Machine-learning estimates for real and hypothetical materials (not simulated directly).

* Sc2Ni3P4 in P-4m2: ML-r²SCAN bulk modulus B 152 GPa
* Sr2SnSe3F2 in Pnma: ML-r²SCAN bulk modulus B 45 GPa
* CaPt in Cmcm: ML-r²SCAN bulk modulus B 67 GPa
* Ga8Pd6Sc in #148: ML-r²SCAN bulk modulus B 125 GPa
* Rb2As4S7 in #14: ML-r2SCAN+rVV10 bulk modulus B 17 GPa
* Co4Mn3Si in #139: ML-r²SCAN bulk modulus B 217 GPa
* PtFeTa2 in #123: ML-r²SCAN bulk modulus B 233 GPa
* BaSc2(As2O7)2 in P-1: ML-r²SCAN bulk modulus B 47 GPa
* TiNbCr2Ni in P31m: ML-r²SCAN bulk modulus B 163 GPa
* W6FeZnTa8 in #47: ML-r²SCAN bulk modulus B 234 GPa
* SnVHf in #74: ML-r²SCAN bulk modulus B 113 GPa
* Cu2Rh3Zn4 in #12: ML-r²SCAN bulk modulus B 170 GPa
* LaMgNi2As2 in P-42m: ML-r²SCAN bulk modulus B 101 GPa
* NbPdCuSn2 in I-4m2: ML-r²SCAN bulk modulus B 123 GPa
* Ba2MgO4 in #141: ML-r2SCAN+U bulk modulus B 83 GPa
* InCsSb4 in #15: ML-r2SCAN+rVV10 bulk modulus B 18 GPa
* Pr2GaNiOs4PdPt in I-4m2: ML-r²SCAN bulk modulus B 183 GPa
* Co6Ir5Ge in #12: ML-r²SCAN bulk modulus B 246 GPa
* Ru2CaSiN in #63: ML-r²SCAN bulk modulus B 173 GPa
* Ti7BiSi8O28 in #5: ML-r2SCAN+U bulk modulus B 162 GPa
* VScCa5F16 in #68: ML-r²SCAN bulk modulus B 88 GPa
* HfZr2O6 in #162: ML-r²SCAN bulk modulus B 206 GPa
* BGeCo2 in #216: ML-r²SCAN bulk modulus B 209 GPa
* PtNi2Y2 in #71: ML-r²SCAN bulk modulus B 116 GPa
* PdSr4S6 in #167: ML-r²SCAN bulk modulus B 54 GPa
* AuIn2CrSc2S5 in #74: ML-r²SCAN bulk modulus B 63 GPa
* AlYS3 in #11: ML-r2SCAN+rVV10 bulk modulus B 46 GPa
* RhCoMn14 in #65: ML-r²SCAN bulk modulus B 92 GPa
* BiHf2MgSr in #119: ML-r²SCAN bulk modulus B 54 GPa
* PdInSi in #62: ML-r²SCAN bulk modulus B 109 GPa
* KHgAu3C6N6 in #149: ML-r²SCAN bulk modulus B 16 GPa
* TiCa3GeF9 in #21: ML-r²SCAN bulk modulus B 63 GPa